Surrogate-model predictions

Crystal; Theory; Remark; Result
Pm-3m BaNbO3(100) on Pnma YCuS2(100); estimated r2SCAN+rVV10; this method failed a lab check: work of separation; work per unit area to separate the interface into two free surfaces 0.96 J m⁻²
Ti₅Si₃(0001)/Cs₂TeBr₆(111); estimated r2SCAN+rVV10; this method failed a lab check: work of separation; work per unit area to separate the interface into two free surfaces 1.47 J m⁻²
W(110) on B-ended MgB2(10−14) (aluminium diboride structure); estimated r2SCAN+rVV10; this method has passed no lab check, and failed one on pairs that react; reversible work per unit area to separate the interface into two free surfaces 3.55 J m⁻²
TaS₂(0001)/Nb₂Se₉(001); estimated r2SCAN+rVV10; this method failed a lab check: work of separation; work per unit area to separate the interface into two free surfaces 0.19 J m⁻²